Machine-learning estimates, not calculations

With estimated r2SCAN+rVV10, we obtain for I4/mcm V5Si3(100) on Pnnm PtO2(010) (remark: this method failed a lab check: work of separation) a work per unit area to separate the interface into two free surfaces of 4.94 J/m2.
Calculations on tetragonal CuGaTe2(110) grown on half-Heusler ZrCoBi(110) with estimated r2SCAN+rVV10 yield a work per unit area to separate the interface into two free surfaces of 1.9 J/m2.
Calculations on cubic YPd3(100) grown on chalcopyrite-type CuPN2(101) with estimated r2SCAN+rVV10 (remark: this method failed a lab check: work of separation) yield a work per unit area to separate the interface into two free surfaces of 3.13 J/m2.
Calculations on Fm-3m HoAs(100) on Pm-3m HfIr3(100) with estimated r2SCAN+rVV10 yield a work per unit area to separate the interface into two free surfaces of 3.78 J/m2.
With estimated r2SCAN+rVV10, we obtain for fcc Au(110) grown on hexagonal Zr5Al3C(10-11) a work per unit area to separate the interface into two free surfaces of 3.76 J/m2.
Calculations on cubic Ca3SnO(110) grown on tetragonal CuGaTe2(110) with estimated r2SCAN+rVV10 yield a work per unit area to separate the interface into two free surfaces of 1.21 J/m2.
Calculations on P-3m1 Ag2F(01-11) on P63/mmc WSe2(0001) with estimated r2SCAN+rVV10 (remark: this method failed a lab check: work of separation) yield a work per unit area to separate the interface into two free surfaces of 0.66 J/m2.
Calculations on P4/nmm ThOTe(001) on R-3c LaAlO3(01-12) with estimated r2SCAN+rVV10 yield a work per unit area to separate the interface into two free surfaces of 0.34 J/m2.
Calculations on Fm-3m Pt(110) on Pm-3m ScPd3(100) with estimated r2SCAN+rVV10 yield a work per unit area to separate the interface into two free surfaces of 4.44 J/m2.
With estimated r2SCAN+rVV10, we obtain for C2/m CuAl(001) on Pnma CaSnO3(010) (remark: this method failed a lab check: work of separation) a work per unit area to separate the interface into two free surfaces of 2.28 J/m2.
Calculations on Fm-3m LuS(100) on Cmcm ZrGe2(021) with estimated r2SCAN+rVV10 yield a work per unit area to separate the interface into two free surfaces of 1.5 J/m2.
Calculations on cubic MgAu(110) grown on tetragonal Mo5Si3(100) with estimated r2SCAN+rVV10 yield a work per unit area to separate the interface into two free surfaces of 2.68 J/m2.
Calculations on Pm-3m Ba3SnO(111) on Fd-3m Si(111) with estimated r2SCAN+rVV10 (remark: this method failed a lab check: work of separation) yield a work per unit area to separate the interface into two free surfaces of 2.26 J/m2.
Calculations on CuZn(110) on MgGa2O4(001) (spinel structure) with estimated r2SCAN+rVV10 (remark: this method failed a lab check: a work of adhesion's change between two substrates) yield a reversible work per unit area to separate the interface into two free surfaces of 0.65 J/m2.
With estimated r2SCAN+rVV10, we obtain for cubic GeTe(100) grown on hexagonal MoSe2(0001) a work per unit area to separate the interface into two free surfaces of 0.35 J/m2.
Calculations on the Sn-terminated SrSnO3(010) (orthorhombic perovskite type)/Rh(001) interface with estimated r2SCAN+rVV10 (remark: this method failed a lab check: a work of adhesion's change between two substrates) yield a reversible work per unit area to separate the interface into two free surfaces of 2.32 J/m2.
With estimated r2SCAN+rVV10, we obtain for tetragonal HfSiS(001) grown on hexagonal Mn5Ge3(10-10) a work per unit area to separate the interface into two free surfaces of 0.74 J/m2.
Calculations on hexagonal TaSi2(10-10) grown on antifluorite Ir2P(100) with estimated r2SCAN+rVV10 yield a work per unit area to separate the interface into two free surfaces of 5.29 J/m2.
With estimated r2SCAN+rVV10, we obtain for R-3m RbHoO2(10-14) on C2/m Ga2O3(100) a work per unit area to separate the interface into two free surfaces of 0.89 J/m2.
Calculations on Pm-3m MgPd(100) on R-3m Bi2Te2S(0001) with estimated r2SCAN+rVV10 (remark: this method failed a lab check: work of separation) yield a work per unit area to separate the interface into two free surfaces of 1.21 J/m2.
Calculations on tetragonal CuAl2(211) grown on rhombohedral RbErS2(10-14) with estimated r2SCAN+rVV10 (remark: this method failed a lab check: work of separation) yield a work per unit area to separate the interface into two free surfaces of 0.88 J/m2.
Calculations on tetragonal Zr3Te(110) grown on bcc Ta(110) with estimated r2SCAN+rVV10 yield a work per unit area to separate the interface into two free surfaces of 3.95 J/m2.
With estimated r2SCAN+rVV10, we obtain for P63/mmc Re(0001) on Pm-3m YAg(110) a work per unit area to separate the interface into two free surfaces of 3.33 J/m2.
Calculations on I4/mcm Zr2Si(211) on Pnma Co2Si(101) with estimated r2SCAN+rVV10 yield a work per unit area to separate the interface into two free surfaces of 4.56 J/m2.
With estimated r2SCAN+rVV10, we obtain for Fm-3m La(110) on Fd-3m YRh2(110) a work per unit area to separate the interface into two free surfaces of 3.34 J/m2.
With estimated r2SCAN+rVV10, we obtain for tetragonal BaTiO3(110) grown on cubic BaSnO3(110) a work per unit area to separate the interface into two free surfaces of 3.1 J/m2.
Calculations on P42/mnm GeO2(100) on I4/mmm Bi2O2Te(101) with estimated r2SCAN+rVV10 yield a work per unit area to separate the interface into two free surfaces of 0.47 J/m2.
Calculations on L12 NbIr3(111) grown on β′-NbRu(110) with estimated r2SCAN+rVV10 yield a work per unit area to separate the interface into two free surfaces of 5.34 J/m2.
Calculations on Fd-3m NdMg2(110) on P63/mcm Ti5Si3(10-10) with estimated r2SCAN+rVV10 yield a work per unit area to separate the interface into two free surfaces of 2.65 J/m2.
With estimated r2SCAN+rVV10, we obtain for wurtzite-stannite Cu2MgSiSe4(010) grown on orthorhombic BaH2(001) a work per unit area to separate the interface into two free surfaces of 0.98 J/m2.
With estimated r2SCAN+rVV10, we obtain for Fd-3m MgRh2O4(100) on Fm-3m SnF3(100) a work per unit area to separate the interface into two free surfaces of 1.51 J/m2.
Calculations on trigonal CaMg2As2(0001) grown on monoclinic NdCuS2(001) with estimated r2SCAN+rVV10 yield a work per unit area to separate the interface into two free surfaces of 0.63 J/m2.